{"formula": "Fe12Co36Si5Pt4", "sg": "I4/m", "xc": "ML-r2SCAN", "compression modulus [GPa]": 211}